Crystal; Space group; System; Theory; Remark; Result
BaSbSe2S; P2_1/c, #14; -; ML-r2SCAN; -; compression modulus 32.6 GPa
Sc2Se3(001) grown on ZnSe(110); -; -; ML-r²SCAN+rVV10; this method failed a lab check; work of interfacial separation 0.88 J/m^2
KTaO3(110) (cubic perovskite structure)/Ag(111) interface; -; -; ML-r²SCAN+rVV10; this method failed a lab check; work of separation (WoS) 0.58 J/m^2
Au(111)/FeAs2(010) stack, fit 2; -; -; ML-r²SCAN+rVV10 with HSE06 band edges; this method failed a lab check; Schottky barrier Φn 0.43 eV
Tl(0001) on LaAlO3(11−20) (rhombohedral perovskite structure); -; -; ML-r²SCAN+rVV10 with HSE06 band edges; -; Schottky barrier Φn 1.27 eV
amorphous Zn43In41Si16 oxide; -; -; ML-r²SCAN+rVV10; a learned potential made the glass; gravimetric density 5.65 g/cm³
Au; Fm-3m, #225; Ti in dilute solid solution; ML-r2SCAN; -; solution energy relative to the elemental solute -1.16 eV
monoclinic Al2O3(100) grown on PbSe(110); -; -; ML-r²SCAN+rVV10; this method failed a lab check; work of interfacial separation 0.34 J/m^2
ordered BeSn0.5Ge0.5As2; I-4, #82; point defect Ni_As; ML-DD-RSH-CAM; further charges may be stable; (-/0) level relative to the valence band maximum 0.44 eV
U7Ti2O9; P-62m, #189; -; ML-r²SCAN+U; -; formation energy per atom -2.64 eV per atom
CdPdF4; I4/mcm; -; ML-r2SCAN; -; effective hole mass 6.9 m_0
WO₃-SiO₂ glass (molar ratio 92:8); -; -; ML-r²SCAN+rVV10; a learned potential made the glass; gravimetric density 5.13 g/cm³
Ba2Pt4CuGe3; P-4m2; -; ML-r2SCAN; -; predicted band-gap energy 0.00 eV
Sr3Au2Al9; Immm, #71; -; ML-r2SCAN; -; plasma frequency ωp 3.68 eV
Al-ended Nb2AlC(0001) (211 MAX structure)/Rh(001) interface; -; -; ML-r²SCAN+rVV10; this method failed a lab check; work of separation (WoS) 5.45 J/m^2
Ru(11-20)/monolayer GaSe junction; -; -; ML-r²SCAN+rVV10 with HSE06 band edges; this method failed a lab check; Schottky barrier Φn 1.04 eV
BaTiF6; R-3m, #166; point defect S_Ti; ML-DD-RSH-CAM; further charges may be stable; (0/+) level relative to the valence band maximum 4.37 eV
SrCa2TeO6; P-1, #2; -; ML-r2SCAN; -; mean linear CTE at 300 K 9.5 ppm/K
Gd2Lu6Hf4Mg3NiO24; P2_1/c, #14; -; ML-r2SCAN; without LO-TO splitting; ω_max(Γ) 729 cm-1
Am2TiO5; Cmcm, #63; -; ML-r2SCAN; -; κL (avg., isotopically pure, 300 K, r2SCAN-BTE) 4.7 W/(m K)
(01-15)-oriented BiAsSe3 surface; R3m, #160; -; ML-r²SCAN+rVV10; -; surface energy 0.35 J/m^2
(113)-oriented Ta3Mo2Pt surface; P4/mmm, #123; -; ML-RPBE; -; hydrogen adsorption energy calculated with the RPBE functional -0.77 eV
melt-quenched amorphous (B2O3)0.212(SnO2)0.388(ZnO)0.352(HfO2)0.048; -; -; ML-r²SCAN+rVV10; a learned potential made the glass; E-modulus 97 GPa
β-(In0.125Ga0.875)2O3/β-AlGaO3 heterojunction, (001) orientation, at the in-plane lattice constant of β-Al0.75Ga1.25O3; -; -; an ML model of a dielectric-dependent hybrid + SOC; this method failed a lab check; conduction-band edge of the second layer above that of the first layer 1.18 eV